Output of a DFT surrogate for known or invented materials.

[ML-r2SCAN meta-GGA] triclinic Sb2O(SeO4)2 (001) [No. 2], from the bulk band edges: ionization potential = 7.3 eV
[ML-HSE06 hybrid DFT] orthorhombic Mg2ZrO4 (110) [No. 55], from the bulk band edges: ionization potential = 6.3 eV
[ML-HSE06 hybrid DFT] rhombohedral Cs2SrCr2O8 (0001) [No. 166], from the bulk band edges: ionization potential = 5.9 eV
[ML-HSE06 hybrid DFT] orthorhombic BaYAgSe3 (130) [No. 63], from the bulk band edges: ionization potential = 4.6 eV
[ML-HSE06 hybrid DFT] orthorhombic Cs36TlBr39 (111) [No. 25], from the bulk band edges: ionization potential = 5.6 eV
[ML-r2SCAN+rVV10] monoclinic Cs6LaInPd2Br18 (001) [No. 8], from the bulk band edges: ionization potential = 6.0 eV
[ML-HSE06 hybrid DFT] monoclinic SrFe7As5O23 (10-1) [No. 11], from the bulk band edges: ionization potential = 6.1 eV
[ML-r2SCAN meta-GGA] triclinic CaFeSb4O12 (01-1) [No. 2], from the bulk band edges: ionization potential = 5.6 eV
[ML-r2SCAN meta-GGA] triclinic Ag15B16BrO32 (101) [No. 1], from the bulk band edges: ionization potential = 5.8 eV
[ML-HSE06 hybrid DFT] monoclinic Sr2GeVO6 (010) [No. 14], from the bulk band edges: ionization potential = 6.4 eV
[ML-HSE06 hybrid DFT] cubic ordered Sc0.75Al0.25N (100) [No. 215], from the bulk band edges: ionization potential = 4.4 eV
[ML-HSE06 hybrid DFT] monoclinic Am(BF4)2 (201) [No. 12], from the bulk band edges: ionization potential = 6.5 eV
[ML-r2SCAN meta-GGA] CrNb8Mo3O32 [P1], (011) surface, from the bulk band edges: ionization potential = 8.6 eV
[ML-HSE06 hybrid DFT] cubic PdAlF5 (110) [No. 223], from the bulk band edges: ionization potential = 10.2 eV
[ML-r2SCAN meta-GGA] BaEr2S4 [Pnma], (001) surface, from the bulk band edges (remark: 4f levels left out): ionization potential = 5.8 eV
[ML-r2SCAN meta-GGA] rhombohedral Bi6TeO12 (11-20) [No. 148], from the bulk band edges: ionization potential = 5.1 eV
[ML-HSE06 hybrid DFT] rhombohedral CsGeI3 (11-20) [No. 160], from the bulk band edges: ionization potential = 5.2 eV
[ML-HSE06 hybrid DFT] triclinic ordered MgZn0.25Cd1.75P2 (001) [No. 1], from the bulk band edges: ionization potential = 4.9 eV
[ML-HSE06 hybrid DFT] Mn2Te4O11 [P21/c], (100) surface, from the bulk band edges: ionization potential = 6.9 eV
[ML-HSE06 hybrid DFT] triclinic Sr12AcY3Co4O24 (1-10) [No. 1], from the bulk band edges: ionization potential = 4.6 eV
[ML-r2SCAN meta-GGA] Ag2InGaO4 [P-3m1], (11-20) surface, from the bulk band edges: ionization potential = 5.3 eV
[ML-HSE06 hybrid DFT] monoclinic HfAs2O7 (001) [No. 4], from the bulk band edges: ionization potential = 10.4 eV
[ML-r2SCAN meta-GGA] tetragonal BaMgS2 (100) [No. 122], from the bulk band edges: ionization potential = 5.7 eV
[ML-HSE06 hybrid DFT] rhombohedral ScAlCO (0001) [No. 166], from the bulk band edges: ionization potential = 3.0 eV
[ML-HSE06 hybrid DFT] tetragonal CuZn2GaSe4 (001) [No. 121], from the bulk band edges: ionization potential = 5.5 eV
[ML-r2SCAN meta-GGA] hexagonal GaAs (10-10) [No. 186], from the bulk band edges: ionization potential = 5.0 eV
[ML-HSE06 hybrid DFT] tetragonal Sm2Mg4Ge2MoO14 (103) [No. 99], from the bulk band edges (remark: 4f levels left out): ionization potential = 7.5 eV
[ML-HSE06 hybrid DFT] Al2MoO6 [P1], (01-1) surface, from the bulk band edges: ionization potential = 9.1 eV
[ML-HSE06 hybrid DFT] Cs2WS4 [Pnma], (101) surface, from the bulk band edges: ionization potential = 5.9 eV
[ML-r2SCAN meta-GGA] rhombohedral ordered BaSe0.5S0.5 (10-17) [No. 166], from the bulk band edges: ionization potential = 4.7 eV
[ML-r2SCAN+U] tetragonal SnWO4 (100) [No. 109], from the bulk band edges: ionization potential = 5.2 eV
[ML-r2SCAN+U] tetragonal Ca2CuO2Br2 (001) [No. 139], from the bulk band edges: ionization potential = 6.2 eV